Crystal  Symmetry  Theory  Estimated energy gap [eV]
KNpS$_{2}$  P6$_{3}$  ML-DD-RSH-CAM with spin-orbit coupling  1.89
germanium monohydride  P$\bar{3}$m1  ML-HSE06+D3  1.57
C15H16N4O4  C2221  ML-hybrid DFT (HSE06)  3.60
Zr$_{5}$Cu$_{4}$Sb$_{4}$P$_{2}$S$_{17}$  P$\bar{1}$  ML-hybrid DFT (HSE06)  1.67
NaSc3Sb2O8  P-3m1  ML-hybrid DFT (HSE06)  3.56
AgZnSiO$_{2}$(BO$_{3}$)  P6$_{5}$  ML-hybrid DFT (HSE06)  3.81
GaAlS$_{3}$  C2/m  ML-DD-r2SCANH with spin-orbit coupling  3.56
ZnSb2  P41212  ML-hybrid DFT (HSE06)  1.32